A fitted model's guesses for real and hypothetical materials (not first-principles results)

When CsCrP2O2Se5 [P1] (at 300 K) is calculated with ML-r2SCAN meta-GGA, the monoisotopic lattice thermal conductivity is 0.74 W/m-K. We ran ML-r2SCAN meta-GGA on Sr2Pt3O8 [R-3m, rhombohedral] (for T = 300 K) and found that its monoisotopic lattice thermal conductivity is 21.9 W/m-K. When CaMgZn2Te4 [C2/c, monoclinic] (for T = 300 K) is calculated with ML-r2SCAN+rVV10, the monoisotopic lattice thermal conductivity is 0.90 W/m-K. We ran ML-r2SCAN meta-GGA on Y2RuSrO7 [P-1] (at 300 K) and found that its monoisotopic lattice thermal conductivity is 2.58 W/m-K.